ML-r2SCAN+rVV10 gives a Ba(110) coating on rock salt-type CaO(110) (remark: this method failed a lab check) a work of separation of 1.21 J/m².
ML-r2SCAN+rVV10 gives In$_{25.7}$Zn$_{13.9}$Mg$_{3.9}$O$_{56.4}$ glass (remark: a learned potential made the glass) a density of 6.29 g/cm³.
ML-hybrid DFT (HSE06) gives In3ScS6 (P21/m) an estimated band gap of 2.01 eV.
ML-DFT (r2SCAN) gives SrCa2GeS4 (P3m1) a mean linear thermal expansion at 300 K of 14.3 ppm/K.
ML-r2SCAN with HSE06 band edges predicts that a Np-on-Y antisite defect (Np$_{Y}$) in Sc$_3$Np$_2$Y$_3$Na$_8$S$_{16}$ (P$\bar{3}$m1, #164) (in the growth that favours it most) (remark: further charges may be stable) has a formation energy with Fermi level in mid gap of -0.08 eV.
ML-hybrid DFT (HSE06) gives Au$_3$Cs$_2$FrAs$_2$ (R$\bar{3}$m, #166) an estimated band gap of 1.86 eV.
ML-hybrid DFT (HSE06) predicts that the (110) surface of AgCl2 (Pnnm) (from the bulk band edges) has an ionization energy of 7.81 eV.
ML-DFT (r2SCAN) predicts that amorphous Co67B24Al9 (remark: a learned potential made the glass; the modulus is about 15% above a fully relaxed glass's) has a Young's modulus of 188 GPa.
ML-DFT (r2SCAN) predicts that titanium-tungsten-boron glass (51 at.% Ti, 11 at.% W and 38 at.% B) (remark: a learned potential made the glass) has a formation energy of -0.34 eV/atom.
ML-r2SCAN+rVV10 with HSE06 band edges gives a Ta$_2$C(0001) contact on CaO(100) (remark: this method failed a lab check) an electron barrier of 1.24 eV.
ML-DFT (r2SCAN) predicts that Sc2Ta2N5 (C2/m) has a bulk modulus of 232 GPa.
ML-r2SCAN+rVV10 with HSE06 band edges predicts that Sr substituting for B (Sr$_{B}$) in Ba$_3$BSb$_3$ (Cmce, #64) (remark: further charges may be stable) has a transition level above valence band (0/-1) of 0.22 eV.
ML-r2SCAN+rVV10 gives bilayer AlGeTe (remark: this method failed a lab check) a work of separation of 0.241 J/m².
ML-RPBE gives the (1 1 3) face of InDy6S4 (#12) an adsorption energy of N by RPBE of -2.01 eV.
an ML model of the study of a defect (r2SCAN+rVV10, against HSE06's band edges, with one trapped carrier's self-interaction removed) gives Al substituting for H (Al$_{H}$) in C$_{12}$H$_{13}$N$_3$ (P$\bar{1}$, #2) (remark: further charges may be stable) a defect's formation energy in mid-gap, under the growth that favours it of 4.42 eV.
ML-HSE06 with spin–orbit coupling predicts that the junction between In$_{0.25}$Ga$_{0.75}$As$_{0.125}$P$_{0.875}$ and Al$_{0.625}$Ga$_{0.375}$As$_{0.8125}$Sb$_{0.1875}$ (substrate: In$_{0.4375}$Ga$_{0.5625}$P(001)) (remark: this method failed a lab check) has a hole barrier from the first layer into the second of -0.39 eV.
ML-DD-RSH-CAM gives B substituting for Ge (B$_{Ge}$) in AlSr$_2$GeN (Fdd2, #43) (remark: further charges may be stable) a transition level above valence band (0/-1) of 0.36 eV.
an ML model of a dielectric-dependent hybrid with spin–orbit coupling predicts that the junction between Sr$_{0.5}$Pb$_{0.5}$Zr$_{0.75}$Ti$_{0.25}$O$_3$ and KTa$_x$Nb$_{1-x}$O$_3$ (x = 0.25) (substrate: BaSnO$_3$(001)) (remark: this method failed a lab check) has a hole barrier from the first layer into the second of 0.57 eV.
ML-r2SCAN+rVV10 with HSE06 band edges gives AlInN$_2$(010) [wurtzite (10-10)] on SrSb$_2$O$_6$(10$\bar{1}$2) a valence offset (film less substrate) of 2.44 eV.
ML-DFT (r2SCAN) predicts that Ca3BeO4 (P4/mmm) has a formation energy of -3.01 eV per atom.
ML-RPBE predicts that the (10$\bar{1}$2) facet of FeCuLu (P6$_3$mc, #186) has an adsorption energy of N by RPBE of -1.49 eV.
ML-r2SCAN+rVV10 gives a Ru(0001) coating on ζ-Fe2N-type Mo$_2$C(101) (remark: this method failed a lab check) a work of separation of 4.55 J/m².
ML-DFT (r2SCAN) gives the interface between crystalline TiAlN$_2$ and amorphous ZrO$_2$, with 2 interfacial O atoms per nm² (remark: a learned potential made the glass; this method failed a lab check) an effective work function of 3.81 eV.
ML-HSE06, on the structure from r2SCANh predicts that NbTiBiO$_6$ (Ima2, #46) has an electronic permittivity in HSE06 of 5.48.